Estimated by a model fitted to DFT

4H-CSi, v_Si-mediated Mn_Si diffusion, q = +3 by surrogate r2SCAN => migration barrier 5.38 eV